Estimates, from a fitted model

# ML-estimated rigidity modulus [GPa]; ML-estimated fusion temperature [kelvin]; ML-estimated volume per atom [Å³ per atom]; ML-estimated Debye temperature θ_D [K]; ML-estimated formation enthalpy [eV per atom]
ICl5 | 5.2, 323, 29.9, 141, -0.32
Cs0.2Na0.8O1.87 | 11.3, 658, 15.75, 265, -0.95
BaDy2Al2O7 | 96, 2055, 12.15, 515, -3.66
Zr0.75Nb0.25Fe2 | 75, 1832, 14.44, 420, -0.22
TiCo0.85Mn0.15 | 61, 1574, 13.51, 412, -0.40
YbZnIn2Ni2 (F-43m) | 41.3, 1161, 17.79, 259, -0.39
GdMnNi4 | 58, 1536, 14.21, 336, -0.30
Cu4Si4.16Sb7.84 | 26.2, 793, 24.7, 247, 0.02
SmMg2AgTe3Se | 18.5, 1326, 28.8, 195, -1.13
Fe4PPd2Zn | 51, 1300, 13.03, 307, -0.28
Cr2SnF | 37.2, 1250, 15.23, 292, -0.89
Rb9Bi4 | 6.0, 912, 46.2, 115, -0.50
Mo0.68Hf0.32 | 76, 2645, 17.94, 333, -0.07
ReH3O5 | 12.0, 475, 11.43, 252, -1.27
Sr0.42Ni4Ag2.59Sn9.41 | 37.0, 977, 20.3, 246, -0.21
Mn2SeO6 | 38.2, 1186, 12.20, 416, -1.48